Surrogate-model predictions

With ML-predicted hybrid DFT (HSE06), we obtain for the titanium–scandium complex (Ti_Zr–Sc_Hf) in ZrHfO4 (space group #7) (ordered mixed crystal) (remark: shallow levels aren't counted) a (+/2+) charge transition level above the VBM of 0.35 eV.
Calculations on the manganese–indium complex (Mn_Sn–In_Sn) in α-SnO (space group #129) with ML-predicted hybrid DFT (HSE06) (remark: shallow levels aren't counted) yield a (−/0) charge transition level above the VBM of 0.44 eV.
Calculations on the chromium–vacancy complex (Cr_i–V_Mo) in 2H-MoS2 with ML-estimated hybrid DFT (HSE06) (remark: shallow levels aren't counted) yield a (0/+) charge transition level above the VBM of 0.03 eV.
Calculations on Br on O's site next to interstitial O in beta-Ga2O3 (space group C2/m) with ML-hybrid DFT (HSE06) (remark: shallow levels aren't counted) yield a (−/+) charge transition level above the VBM of 2.52 eV.
Calculations on Ga on Mg's site next to Sn on Mg's site in MgO (space group Fm-3m) with estimated hybrid DFT (HSE06) (remark: shallow levels aren't counted) yield a (+/3+) charge transition level above the VBM of 4.08 eV.
With ML-estimated hybrid DFT (HSE06), we obtain for the iron–carbon complex (Fe_i–C_N) in beta-Si3N4 (space group #176) (remark: shallow levels aren't counted) a (0/+) charge transition level above the VBM of 2.02 eV.
With ML-predicted hybrid DFT (HSE06), we obtain for the potassium–lanthanum complex (K_i–La_Hf) in monoclinic HfO2 (remark: shallow levels aren't counted) a (+/2+) charge transition level above the VBM of 0.22 eV.
Calculations on the indium–tin complex (In_i–Sn_In) in bixbyite In2O3 with ML-predicted hybrid DFT (HSE06) (remark: shallow levels aren't counted) yield a (2+/4+) charge transition level above the VBM of 2.02 eV.
Calculations on the chromium–calcium complex (Cr_i–Ca_Al) in α-Al2O3 with estimated hybrid DFT (HSE06) (remark: shallow levels aren't counted) yield a (0/+) charge transition level above the VBM of 3.97 eV.
With ML-estimated hybrid DFT (HSE06), we obtain for the vacancy–calcium complex (V_Ge–Ca_Ge) in Ge (remark: shallow levels aren't counted) a (2−/−) charge transition level above the VBM of 0.6 eV.
Calculations on the lanthanum–copper complex (La_Sn–Cu_Sn) in tetragonal rutile SnO2 with ML-estimated hybrid DFT (HSE06) (remark: shallow levels aren't counted) yield a (3−/2−) charge transition level above the VBM of 2.19 eV.
With estimated hybrid DFT (HSE06), we obtain for the vacancy–niobium complex (V_O–Nb_Zn) in ZnGaInO4 (space group #10) (ordered mixed crystal) (remark: shallow levels aren't counted) a (2+/3+) charge transition level above the VBM of 2.15 eV.
With surrogate hybrid DFT (HSE06), we obtain for the zirconium–tin complex (Zr_Si–Sn_Hf) in hafnon (HfSiO4) (remark: shallow levels aren't counted) a (0/+) charge transition level above the VBM of 0.29 eV.
Calculations on a complex of a vanadium interstitial defect and a tin substitutional in Si with estimated hybrid DFT (HSE06) (remark: shallow levels aren't counted) yield a (0/+) charge transition level above the VBM of 1.02 eV.
Calculations on I on O's site next to interstitial Ti in rutile TiO2 (space group P42/mnm) with ML-hybrid DFT (HSE06) (remark: shallow levels aren't counted) yield a (5+/7+) charge transition level above the VBM of 0.39 eV.
Calculations on the manganese–aluminum complex (Mn_i–Al_Ge) in tetragonal GeO2 with ML-estimated hybrid DFT (HSE06) (remark: shallow levels aren't counted) yield a (−/0) charge transition level above the VBM of 3.64 eV.